# Learned estimates of DFT results

crystal, functional, valence band offset ΔEv (positive if lower in the substrate) [eV]
K2Se3 (010) on top of InGaO3 (0001), ML-r2SCAN+rVV10 with HSE06 band edges, 2.18
Cu2CdSnS4 (001) on top of SiO2 (001) (I-42d), ML-r2SCAN+rVV10 with HSE06 band edges, 3.65